Rough figures, taken from calculations and perturbed at random.

Within approximate r2SCAN+rVV10, the unrelaxed work of separation W_sep for a Nb(100) contact to 1L-InSe (remark: the sheet didn't stay whole) comes to 5.4 J/m^2.
In approximate r2SCAN+rVV10, the unrelaxed work of separation W_sep associated with monolayer MoSi2N4 on Ru(10-11) is about 0.30 J/m^2.
With exchange and correlation described by approximate r²SCAN, the unrelaxed work of separation for the amorphous ZrO2–crystalline HfScN2 interface, interfacial oxygen 7 nm⁻² (remark: a learned potential made the glass) is 5.84 J/m^2.
[approximate r²SCAN] The unrelaxed work of separation for the amorphous ZrO2–crystalline Ru3Rh interface, interfacial oxygen 2 nm⁻² (remark: a learned potential made the glass) is 1.33 J/m^2.
For a system consisting of crystalline Hf3WC4 on amorphous HfO2 with 4.5 O/nm² between them (remark: a learned potential made the glass), the approximate r²SCAN unrelaxed work of separation is 3.85 J/m^2.
Modelling the amorphous HfO2–crystalline Cr3Ir interface (remark: a learned potential made the glass) with approximate r²SCAN, one finds that the unrelaxed work of separation is 2.63 J/m^2.
As for crystalline Ta on amorphous ZrO2 with 7 O/nm² between them (remark: a learned potential made the glass), the unrelaxed work of separation with approximate r²SCAN comes out at 2.92 J/m^2.
In the approximate r2SCAN+rVV10 description of a Pt3Sn(111) contact to 1L-SnSe2, the unrelaxed work of separation W_sep is 1.47 J/m^2.
Question: For crystalline MoTaC2 on amorphous ZrO2 with 7 O/nm² between them (remark: a learned potential made the glass), what is the unrelaxed work of separation in approximate r²SCAN? Answer: 2.88 J/m^2.
Approximate r2SCAN+rVV10 | a PdBi2 contact to 1L-GaS | unrelaxed work of separation W_sep | about 0.79 J/m^2
Method: approximate r2SCAN+rVV10; property: unrelaxed work of separation W_sep; structure: a Ru(0001) contact to 1L-antimonene; value: about 2.14 J/m^2.
In the approximate r²SCAN description of the amorphous Al2O3–largely disordered CdIr interface, interfacial oxygen 4.5 nm⁻² (remark: a learned potential made the glass), the unrelaxed work of separation is about 2.37 J/m^2.
The short answer is that the approximate r2SCAN+rVV10 unrelaxed work of separation W_sep for monolayer α-In2Se3 (tetrahedral In down) on W(110) (remark: the sheet didn't stay whole) is 5.3 J/m^2.
Approximate r²SCAN | largely disordered Al3Be on amorphous ZrO2 with 4.5 O/nm² between them (remark: a learned potential made the glass) | unrelaxed work of separation | 3.51 J/m^2
Checked the approximate r²SCAN unrelaxed work of separation for the amorphous ZrO2–Sn3Ti interface (remark: a learned potential made the glass) and got 0.82 J/m^2.
Within the approximate r²SCAN approximation, the unrelaxed work of separation for crystalline HfC on amorphous ZrO2 with 7 O/nm² between them (remark: a learned potential made the glass) takes the value 3.1 J/m^2.
The approximate r²SCAN value of the unrelaxed work of separation for the amorphous ZrO2–Pt3Ni interface (remark: a learned potential made the glass) is about 1.3 J/m^2.
The short answer is that the approximate r²SCAN unrelaxed work of separation for the amorphous HfO2–crystalline Zr3Hf interface, interfacial oxygen 2 nm⁻² (remark: a learned potential made the glass) is about 3.82 J/m^2.
